Predictions of a model fitted to DFT (not first-principles results).

Calculations on P63/mmc MoTe2(0001) on P-3m1 PtSe2(0001) with ML-r²SCAN+rVV10 (remark: this method failed a lab check) yield an interface separation energy of 0.4 J/m².

With ML-r²SCAN, we obtain for Ti3Tc2Os2Sb2 (R-3m) an intraband plasma frequency of 1.4 eV.

With ML-r²SCAN+rVV10, we obtain for Li2AlCu2Pd(010) surface (Amm2) a surface energy γ of 1.3 J/m².

With ML-r²SCAN, we obtain for Hf2MoO7 (P21/m) (remark: without LO-TO splitting) a top zone-centre optical mode of 942 cm^-1.

Calculations on amorphous SiO2/HfO2 with an oxide layer of 50% Ag and 50% Tm with ML-r²SCAN (remark: a learned potential made the glass; this method failed a lab check; the HfO2 is largely crystalline) yield a change in threshold voltage of -0.81 V.

With ML-r²SCANh, we obtain for Mg11Ga6Ti6O32 (R-3m) an E_f of -2.9 eV atom⁻¹.

With ML-r²SCAN+rVV10 with HSE06 band edges, we obtain for Sn(100)/ML α-In2Se3 (tetrahedral In down) (remark: this method failed a lab check) an electron injection barrier of 0.3 eV.

With ML-r²SCAN with HSE06 band edges, we obtain for CaAu5/AlGaN2(10-10) (remark: this method failed a lab check) an electron injection barrier of 1.9 eV.

With ML-HSE06+SOC, we obtain for In0.1875Al0.8125N/Al0.8125Ga0.1875N on ZnO(0001) (remark: this method failed a lab check) a conduction band step from In0.1875Al0.8125N to Al0.8125Ga0.1875N of 0.6 eV.

Calculations on HgAu2S2(111) surface (C2/m) (from the bulk band edges) with ML-r²SCAN+rVV10 yield a VBM depth below vacuum of 5.9 eV.

With ML-HSE06 with spin-orbit coupling where it matters, over all directions, we obtain for Mn4Al2Te4S3 (P1) (carriers: electrons) an effective mass of electrons of 2.1 m_0.

With ML-r²SCAN+rVV10, we obtain for Zn(10-10)/ML TiS3 an unrelaxed work of separation W_sep of 0.5 J/m².

Calculations on Sm3RuPd (P-1) with ML-r²SCAN yield an intraband plasma frequency of 2.3 eV.

With ML-HSE, we obtain for C18F16 (P-1) an estimated bandgap of 3.8 eV.

Calculations on Y2Ni12P7(10-10) surface (P-6) with ML-RPBE yield an energy of hydrogen adsorption with the revised Perdew–Burke–Ernzerhof (RPBE) functional of -0.6 eV.

Calculations on Li2ZrN2 (P-3m1) with ML-r²SCAN yield a static ε_r of 38.

Calculations on Cd(0001) on an Y2Si2O7(111) substrate with ML-r²SCAN+rVV10 with HSE06 band edges yield an electron injection barrier of 2.4 eV.

Calculations on Cu2CaSnS4 (Pm) with ML-HSE yield an estimated bandgap of 0.7 eV.

Calculations on Si22.7Al6.4La6.4O64.5 glass with an ML model of a learned potential yield a density of 3.1 g/cm3.

Calculations on CaV2O4 (I41/a) with ML-r²SCAN+U yield an effective mass of electrons of 14 m_0.

With ML-r²SCAN, we obtain for Sr2Cu2Ag (Immm) an intraband plasma frequency of 4.4 eV.

With ML-r²SCAN, we obtain for the (091) surface of GaMo3N5 (Pna21) a WF of 4.6 eV.

Calculations on BaRaVF6 (P-31c) with ML-r²SCAN+U yield an E_f of -3.7 eV atom⁻¹.

With ML-r²SCAN+rVV10 with HSE06 band edges, we obtain for Zn(10-10)/ML SnO (remark: this method failed a lab check) an electron injection barrier of 1.8 eV.

With ML-r²SCAN+rVV10 with HSE06 band edges, we obtain for Mg(0001)/ML HfS2 (remark: this method failed a lab check) an electron injection barrier of 0.3 eV.

Calculations on the (Si_Sc + Sc_Si) defect complex in Sc4SiC2 (Cmcm) (charge: 0) with ML-r²SCAN yield a formation energy of a pair of neighbouring anti-site defects of 4.2 eV.

With ML-r²SCAN, we obtain for Cu2GeS3(001) surface (P21/c) a VBM depth below vacuum of 5.2 eV.

Calculations on Zr0.3Ge0.7O2/Ga2AsP with ML-r²SCAN with hybrid band edges (remark: a learned potential made the glass; this method failed a lab check) yield a conduction-band offset ΔE_c (barrier for electrons) of 0.9 eV.

Calculations on RbCa2Cd6GeTe8S2 (P-1) with ML-r²SCAN yield a shear modulus of 11 GPa.

With ML-DD-RSH-CAM, we obtain for a vacant phosphorus site (Va_P) in GePS (P21/c) (remark: further charges may be stable) a (0/-1) acceptor level above the valence band of 1.1 eV.

Calculations on the Cd0.375Hg0.625Te/Mg0.6875Cd0.3125Te heterojunction grown on CdTe(001) with ML-HSE06+SOC (remark: this method failed a lab check) yield a valence band step from Cd0.3125Mg0.6875Te to Hg0.625Cd0.375Te of 0.7 eV.

With ML-r²SCAN+rVV10, we obtain for Nb2SnAu2F15 (P1) (remark: without LO-TO splitting) a top zone-centre optical mode of 738 cm^-1.